Calculated results with some random noise added

Hf0.5Zr0.5O2 in hafnia's polar orthorhombic form, with Hf and Zr in alternate (001) planes, nearest-neighbour pair of a single Zr vacancy and F substituting for O by approximate HSE06 (remark: F_O–v_Zr(+1) can rearrange into a lower defect; the host may rearrange around F_O–v_Zr(+1); the host may rearrange around F_O–v_Zr(0); F_O–v_Zr can rearrange into a lower defect) -> +1/0 thermodynamic level below the CBM 4.79 eV
baddeleyite (ZrO2), nearest-neighbor pair of a F_i interstitial and Y at a Zr site by approximate HSE06 (remark: Y_Zr–F_i(0) can rearrange into a lower defect; the host may rearrange around Y_Zr–F_i(0); Y_Zr–F_i can rearrange into a lower defect) -> location of ε(0/-2) above the valence band edge 1.67 eV
sphalerite ZnTe, nearest-neighbour configuration of one N atom in place of a host Te atom and Cl occupying one Te site by approximate HSE06 -> binding energy (positive if they attract) (between neutral defects) 3.06 eV
Mo in Im-3m, vacancy-mediated Si diffusion, bcc, on Mo's site, paired with a vacancy of Mo by approximate r2SCAN -> energy barrier for diffusion (excluding formation) (in all three dimensions) 1.9 eV
α-quartz SiO2, Al on Si's site next to interstitial Na by approximate HSE06 -> binding energy (positive if they attract) (between neutral defects) 7.43 eV
diamond cubic Si in Fd-3m, As on Si's site next to Zn on Si's site by approximate HSE06 -> thermodynamic charge transition level (+1/0) from the valence band 0.23 eV
4H-SiC, Ga on the Si site paired with a Si vacancy [-1], unpaired electrons: 2 by approximate HSE06 -> kinetic barrier to long-range diffusion (within the (0 0 1) plane) 5.77 eV
garnet Y3Al5O12, La atom at an interstitial site in charge state +3 by approximate r2SCAN (remark: r2SCAN's barrier changed by -0.34 eV from the smaller supercell to the larger, so it may not be converged in the cell's size; In r2SCAN a form with the displaced host atom further from the guest, or the host further rearranged, lies up to 0.4 eV below the lowest compact form) -> diffusion barrier (in all three dimensions) 1.87 eV